Surrogate-model predictions

crystal; symmetry; case; functional; remark; result
zinc-blende GaP; F-43m; Lu on Ga's site next to a vacancy of Ga; ML-predicted HSE06; shallow levels aren't counted; E(0/-) - E_VBM 0.5 eV
B4 ZnO; -; nearest-neighbor Mn_i–V_O pair; ML-predicted HSE06; -; association energy (V_O^0 + Mn_i^+ → (V_O-Mn_i)^+, energy cost of separating the pair) 0.77 eV